Surrogate-model predictions

Formula & Space group & System & Method & Remark & Result \\
\hline
diamond cubic Si & Fd-3m & complex of the H_i defect and one Cu atom in an interstitial position at nearest-neighbour separation & estimated HSE06 & - & energy gain upon Cu_i(+1) + H_i(-1) → Cu_i–H_i(0) 1.29 eV \\
2H-MoS2 & - & first-neighbour pair formed by substitutional N on the S site and Zr substituting for Mo & ML-HSE06 & - & binding energy associated with N_S(0) + Zr_Mo(-2) → N_S–Zr_Mo(-2) 0.19 eV \\
4H-SiC & - & Ru on Si's site next to Se on Si's site & surrogate HSE06 & shallow levels aren't counted & ε(0/-1) above the valence band maximum 2.61 eV \\
wurtzite ZnO & P63mc & Mn on Zn's site next to interstitial Zn & ML-estimated HSE06 & - & fixed-charge binding energy (q = +1) 1.11 eV \\
zinc-blende SiGe & - & Au substituting for Si with a vacant Si site as its nearest neighbour, an ordered alloy & estimated HSE06 & shallow levels aren't counted & -1/-2 level relative to the VBM 0.73 eV \\
Ga2O3 & C2/m & interstitial Pd atom in the 0 charge state, β-phase & estimated r2SCAN & - & migration energy 0.41 eV \\
w-AlN & - & Al vacancy and As on the Al sublattice side by side & ML-estimated HSE06 & shallow levels aren't counted & thermodynamic charge transition level (+1/0) from the valence band 1.61 eV \\
zinc-blende InP & F-43m & C-on-P substitution directly beside one Ga atom in place of a host P atom & ML-HSE06 & - & equilibrium binding energy at the valence band's top 1.45 eV \\
hexagonal La2O3 & P-3m1 & Zn on La's site next to interstitial K & ML-predicted HSE06 & shallow levels aren't counted & transition level above valence band (+1/0) 0.76 eV \\
α-Al2O3 & R-3c & As on Al's site next to Ti on Al's site & ML-estimated HSE06 & shallow levels aren't counted & transition level above valence band (-2/-3) 7.02 eV \\
InGaZnO4 & P2/m & Sn_Zn-V_Ga complex, an ordered alloy & ML-estimated HSE06 & - & binding energy associated with Sn_Zn(+2) + v_Ga(-2) → Sn_Zn–v_Ga(0) 1.85 eV \\
zinc-blende CdTe & - & Cl on Te's site next to P on Cd's site & ML-estimated HSE06 & - & energy released by the reaction Cl_Te(+1) + P_Cd(+1) → Cl_Te–P_Cd(+2) 0.22 eV \\